Output of a DFT surrogate (not calculations)

We ran ML-r²SCAN with HSE06 band edges on Ge(110) covered by LaIr5 (remark: this method failed a lab check) and found that its electron barrier height is 0.6 eV.

We ran ML-r²SCAN with HSE06 band edges on Si(111) covered by HfSn, with interfacial Ba (remark: this method failed a lab check) and found that its electron barrier height is 0.3 eV.

When SiGe(100) covered by TaRh3 is calculated with ML-r²SCAN with HSE06 band edges (remark: this method failed a lab check), the electron barrier height is 0.7 eV.

When AlGaAs2(001) covered by Sc3CoC4 is calculated with ML-r²SCAN with HSE06 band edges (remark: this method failed a lab check), the electron barrier height is 0.6 eV.

When LaSn3 on Ge(001) is calculated with ML-r²SCAN with HSE06 band edges (remark: this method failed a lab check), the electron barrier height is 0.3 eV.

We ran ML-r²SCAN with HSE06 band edges on H-terminated diamond(100) covered by HfOs (remark: this method failed a lab check) and found that its electron barrier height is 4.4 eV.

When AlGaAs2(001) covered by V2H is calculated with ML-r²SCAN with HSE06 band edges (remark: this method failed a lab check), the electron barrier height is 0.9 eV.

We ran ML-r²SCAN with HSE06 band edges on Ga2AsSb(110) covered by Zr2Rh (remark: this method failed a lab check) and found that its electron barrier height is 0.0 eV.

We ran ML-r²SCAN with HSE06 band edges on AlAs(001) covered by Sc3RuC4 (remark: this method failed a lab check) and found that its electron barrier height is 0.5 eV.

We ran ML-r²SCAN with HSE06 band edges on diamond(110) covered by PdCoO2 (remark: this method failed a lab check) and found that its electron barrier height is 3.4 eV.

We ran ML-r²SCAN with HSE06 band edges on AuSb2 on GaN(000-1) (remark: this method failed a lab check) and found that its electron barrier height is 1.5 eV.

When ZnSe(001) covered by FeB4 is calculated with ML-r²SCAN with HSE06 band edges (remark: this method failed a lab check), the electron barrier height is 1.1 eV.

We ran ML-r²SCAN with HSE06 band edges on SiGe(100) covered by Ga (remark: this method failed a lab check) and found that its electron barrier height is 0.8 eV.

We ran ML-r²SCAN with HSE06 band edges on InAlP2(001) covered by Nb3Ge (remark: this method failed a lab check) and found that its electron barrier height is 1.0 eV.

When ErAs on N-terminated diamond(001) is calculated with ML-r²SCAN with HSE06 band edges (remark: this method failed a lab check; 4f levels left out), the electron barrier height is 3.5 eV.

When Pt2Sn3 on 6H-SiC(0001) is calculated with ML-r²SCAN with HSE06 band edges (remark: this method failed a lab check), the electron barrier height is 1.4 eV.

When 6H-SiC(0001) covered by TiN is calculated with ML-r²SCAN with HSE06 band edges (remark: this method failed a lab check), the electron barrier height is 1.3 eV.

When Si(111) covered by AuCu3 is calculated with ML-r²SCAN with HSE06 band edges (remark: this method failed a lab check), the electron barrier height is 0.7 eV.

When 4H-SiC(000-1) covered by Au2Pb is calculated with ML-r²SCAN with HSE06 band edges (remark: this method failed a lab check), the electron barrier height is 1.4 eV.

We ran ML-r²SCAN with HSE06 band edges on WIr on c-BN(001) (remark: this method failed a lab check) and found that its electron barrier height is 3.5 eV.

We ran ML-r²SCAN with HSE06 band edges on 4H-SiC(0001) covered by Ni3Si (remark: this method failed a lab check) and found that its electron barrier height is 1.6 eV.

We ran ML-r²SCAN with HSE06 band edges on InGaP2(110) covered by SnP3 (remark: this method failed a lab check) and found that its electron barrier height is 0.8 eV.

We ran ML-r²SCAN with HSE06 band edges on ZnTe(110) covered by ScCo (remark: this method failed a lab check) and found that its electron barrier height is 0.7 eV.

When Si(100) covered by YZn12, with interfacial La is calculated with ML-r²SCAN with HSE06 band edges (remark: this method failed a lab check), the electron barrier height is 0.2 eV.